Machine-learned estimates follow: all values approximate what the named method would give, and none is a calculation or measurement. Some random noise has been added.

Checked the ML-estimated HSE06 association energy for neutral pair from neutral constituents (positive if bound) for a defect pair of a gallium vacancy and gallium-site scandium in wurtzite gallium(III) nitride and got 0.0 eV.
We report the ML-estimated HSE06 complex binding energy (neutral defects, > 0 is attractive) for the (Mn(In)–Al(i)) defect complex in zincblende InP (F-43m) as 0.99 eV.
At the ML-estimated HSE06 level, the binding energy (neutral pair from neutral constituents, positive means attraction) for a pair made of an oxygen self-interstitial and oxygen-site nitrogen in wurtzite zinc monoxide is 1.0 eV.
Note that the ML-estimated HSE06 binding energy (energy cost of separating the pair) for neutral defects for Mo at the In position paired with interstitial B (Mo_In–B_i) in bixbyite diindium trioxide (Ia-3, #206) is -1.14 eV.
The ML-estimated HSE06 binding energy for neutral defects (energy cost of separating the pair) for a bromine-on-oxygen substitution next to hafnium at an interstitial site in cuprite (copper(I) oxide) is about 0.50 eV.
ML-estimated HSE06 | the tellurium-niobium pair (Te_{O}–Nb_{i}) in HfSiO4 (I41/amd) | Eb (positive means attraction) for neutral pair from neutral constituents | 0.7 eV
